{"compound": "LaOS(110) [Cmce] covered by magnesium phosphide (100) [Ia-3], lattice match 2", "method": "ML-r2SCAN+rVV10 with HSE06 band edges", "band offset VBM(film) − VBM(substrate) [eV]": -0.11}